Estimated by a model fitted to DFT

Task: estimate the ML-estimated HSE06 result for a complex of Zr at a Zn site and a Zn atom at an interstitial site in wurtzite ZnO (space group P63mc).
Answer: energy gain upon Zr_Zn(+2) + Zn_i(+2) → Zr_Zn–Zn_i(+4) -1.74 eV

Task: estimate the ML-estimated HSE06 result for a complex of Al substituting for Hf and interstitial K in Hf0.5Zr0.5O2 in hafnia's polar orthorhombic form, with Hf and Zr in alternate (001) planes.
Answer: binding energy for all-neutral constituents 5.22 eV

Task: estimate the surrogate HSE06 result for a nearest-neighbor pair of In on the Si site and a F atom occupying a Si site in diamond cubic Si.
Answer: binding energy (positive if they attract) (Fermi level at the valence band's top) 2.37 eV

Task: estimate the ML-estimated HSE06 result for interstitial C next to interstitial Cr in cubic BN.
Answer: binding energy with the Fermi level at the valence band's top -1.34 eV

Q: What does estimated HSE06 give for Y on the Ga sublattice directly beside a vacancy left by a missing As atom in zinc-blende GaAs (space group F-43m)?
A: The defect-pair binding energy for Y_Ga(0) + v_As(-1) → Y_Ga–v_As(-1) is 0.85 eV.

Task: estimate the ML-estimated HSE06 result for interstitial Cr next to interstitial Na in 4H-SiC (space group P63mc).
Answer: association energy for Cr_i(+2) + Na_i(+1) → Cr_i–Na_i(+3) -0.61 eV

Task: estimate the surrogate HSE06 result for C on Te's site next to C on Te's site in ZnTe (space group F-43m).
Answer: binding energy in the neutral charge state 0.83 eV

Task: estimate the ML-estimated HSE06 result for substitutional C on the Al sublattice paired with a P atom occupying an O site in α-Al2O3.
Answer: E_B (neutral) 5.03 eV

Task: estimate the ML-predicted HSE06 result for the nearest-neighbour configuration of the Ti-on-Hf substitution and substitutional In on the Hf site in polar orthorhombic HfO2.
Answer: binding energy of the 0 complex 0.21 eV

Task: estimate the estimated HSE06 result for Mg on Ga's site next to P on Ga's site in GaSb-I.
Answer: binding energy with the Fermi level at the valence band's top 0.52 eV

Task: estimate the ML-estimated HSE06 result for the nearest-neighbour configuration of In at a site normally held by Mo and substitutional S on the Mo site in 2H-MoS2 (space group P63/mmc).
Answer: binding energy (positive if they attract) (In_Mo(-1) + S_Mo(0) → In_Mo–S_Mo(-1)) 0.36 eV

Q: What does surrogate HSE06 give for the Al_Ga-N_O complex in β-Ga2O3?
A: The pair binding energy for a Fermi level at mid-gap is -0.21 eV.